Estimates, from a fitted model

Columns: ML-estimated band-gap energy [eV]; ML-estimated volume modulus [GPa]; ML-estimated melting temperature T_m [K]
Ce0.93Gd0.07O2 (Fm-3m) is 3.2, 204, 2782
K0.97Rb0.03MnSb is 0.9, 26.7, 1150
K3PSe0.56S3.44 is 3.1, 18.8, 945
NdCdAgAs2 is 0.59, 65, 1352
AlHg3S4Br (Pnma) is 2.4, 34.6, 965
RbScSe2 is 2.4, 43.8, 1576
Ag3NbS4 is 2.4, 25.6, 1146
Si4OsS4 (P1) is 2.0, 99, 1432
Hg4GeS6 is 1.8, 40.5, 989
Bi2La8Se15 is 1.0, 64, 1707
Mn0.94Ge0.85Nd0.199Bi1.791Te5 is 0.27, 35.5, 899
NiCu2GeTe4 is 0.58, 55, 908
Cu1.72Li0.28SnS3 is 1.1, 62, 1050
Sb0.61GaP0.39 is 1.2, 71, 1084
Hf2BiP5H4S16 is 2.2, 18.7, 786
YGa3Sn2Pb2S12 is 2.0, 35.6, 1134